Sr2CaS3 [Immm] was studied in ML-r2SCAN+rVV10 and r2SCAN, where its electron Frohlich coupling equals 1.72.

Within ML-r2SCAN meta-GGA, Ca2Mg5Al8In4Ag4 [P4/mmm] is found to have a Young's modulus of 77 GPa.

Within ML-HSE06 with spin–orbit coupling, the MgS–Hg0.5625Mg0.4375Te heterointerface, (001) orientation, at the in-plane lattice constant of ZnTe is found to have an estimated first layer's gap of 3.48 eV.

AlIn5Co4O14 [P-1] was studied in ML-r2SCAN+U, where its electron density of states mass equals 0.97 m_e.

Ti4Zn2C3 [Pnma] was studied in ML-r2SCAN meta-GGA, where its states at the Fermi level equals 0.348 per eV per atom.

a-SiO2-B2O3-Ga2O3 (molar ratio 89.5:6.6:3.9) was studied in ML-r2SCAN with HSE06's shift (remark: a learned potential made the glass; this method failed a lab check), where its refractive index at 633 nm equals 1.473.

K3CeF7 [Cm] was studied in ML-r2SCAN meta-GGA, where its distance to the next conduction band equals 0.05 eV.

Within ML-r2SCAN meta-GGA, Ca2Rh5Si2 [P4/mmm] is found to have a unscreened plasma energy of free electrons of 3.84 eV.

Sr6CuRu2O12 [C2/m] (at 300 K) was studied in ML-r2SCAN meta-GGA, where its lattice thermal diffusivity equals 0.93 mm²/s.

The (10-12) facet of CaMg2N2 [P-3m1] was studied in ML-r2SCAN meta-GGA, where its filled surface states above valence top equals 0.177 eV.

BeAl2GeN4 [Pmn21] was studied in ML-r2SCAN meta-GGA, where its vibrational free energy (100 K) equals 99.6 meV/atom.

Within ML-r2SCAN meta-GGA, Ca2Sc6CoO9 [P-3m1] is found to have a mean interband ε2 from 800 to 2500 nm of 17.9.